# Output of a DFT surrogate for real and hypothetical materials (not first-principles results)

With ML-BEEF-vdW, on RPBE's structures, we obtain for the (0001) surface of Ti2TaAlC2 (P63/mmc) a BEEF-vdW hydrogen adsorption energy E_ads of -1.29 eV. Calculations on a (10-10)-oriented surface of Hf3V2Ga3 (P6_3/mcm) with ML-DFT-r2SCAN yield an E_vac − EF of 4.64 eV.